Output of a DFT surrogate for real and hypothetical materials

When tetragonal MoRu4Zr5 (space group #123) is calculated with ML-r2SCAN meta-GGA, the hydrostatic bulk modulus is 184 GPa.

When monoclinic Li3P11 (space group #8) is calculated with ML-r2SCAN+rVV10, the hydrostatic bulk modulus is 31 GPa.